Estimated by a model fitted to DFT

θ-Al2O3 [C2/m], Mn_i-N_i pair by ML-predicted HSE06 (remark: shallow levels aren't counted) → E(+1/0) − E_VBM 3.43 eV
monoclinic HfO2, complex of substitutional Mg on the Hf site and Mo substituting for Hf at nearest-neighbour separation by ML-HSE06 (remark: shallow levels aren't counted) → transition level above valence band (-2/-3) 5.04 eV
HfZrO4 [Pc], F on O's site next to Fe on Zr's site, an ordered alloy by surrogate HSE06 (remark: shallow levels aren't counted) → transition level above valence band (+2/+1) 0.7 eV
wurtzite AlN, nearest-neighbour configuration of the Al interstitial and substitutional Sc on the Al site by estimated HSE06 (remark: shallow levels aren't counted) → position of the +1/0 level above the VBM 4.88 eV
4H-SiC, As in place of one Si atom paired with S at a C site by surrogate HSE06 (remark: shallow levels aren't counted) → +2/+1 charge-state transition energy above the VBM 1.52 eV